Properties predicted by machine learning for materials that may not exist (not simulated directly).

ML-r2SCAN predicts that tetragonal K2CaSn2O6 in I4/mmm has a bulk modulus B0 of 92 GPa.
ML-r2SCAN gives the (0001) surface of BaFe2(PO4)2 in R-3m a valence band maximum below the vacuum level of 2.47 eV.
ML-r²SCAN+U gives tetragonal LuBi2MoO8 in I41md a bulk modulus B0 of 141 GPa.
ML-r2SCAN gives orthorhombic Ba3SnP4 in Pnma a mh of 0.75 m_0.